Properties predicted by machine learning for possibly hypothetical materials (not calculations)

When Ba8Zr3Sb4O24 (Pm-3m) is calculated with ML-DFT-r2SCAN, the bulk modulus is 151 GPa.